According to ML-r2SCAN with HSE06 band edges, a TaV2/Si(111) Schottky junction (remark: this method failed a lab check) has an n-type SBH of 0.42 eV.

According to ML-r2SCAN with HSE06 band edges, Ni3Sb on Si(110) (remark: this method failed a lab check) has an n-type SBH of 0.52 eV.

At the ML-r2SCAN with HSE06 band edges level, a Ti2Ga3/4H-SiC(0001) Schottky junction (remark: this method failed a lab check) shows an n-type SBH of 0.98 eV.

At the ML-r2SCAN with HSE06 band edges level, MgPd on GaN(10-10) (remark: this method failed a lab check) shows an n-type SBH of 1.24 eV.

At the ML-r2SCAN with HSE06 band edges level, a V2B3/AlN(000-1) Schottky junction (remark: this method failed a lab check) shows an n-type SBH of 2.41 eV.

At the ML-r2SCAN with HSE06 band edges level, a LaGe/Cd2SeTe(110) Schottky junction (remark: this method failed a lab check) shows an n-type SBH of -0.36 eV.

According to ML-r2SCAN with HSE06 band edges, an InBi/GaAs(001) Schottky junction (remark: this method failed a lab check) has an n-type SBH of 0.82 eV.

According to ML-r2SCAN with HSE06 band edges, a MnCoSi/Cd2SeTe(001) Schottky junction (remark: this method failed a lab check) has an n-type SBH of 0.05 eV.

According to ML-r2SCAN with HSE06 band edges, a LaRh3/InGaP2(001) Schottky junction (remark: this method failed a lab check) has an n-type SBH of 0.70 eV.

At the ML-r2SCAN with HSE06 band edges level, a ScAl3/ZnO(000-1) Schottky junction (remark: this method failed a lab check) shows an n-type SBH of -0.13 eV.

At the ML-r2SCAN with HSE06 band edges level, a PtSn/4H-SiC(000-1) Schottky junction (remark: this method failed a lab check) shows an n-type SBH of 1.18 eV.

According to ML-r2SCAN with HSE06 band edges, a WIr3/GaP(001) Schottky junction (remark: this method failed a lab check) has an n-type SBH of 1.11 eV.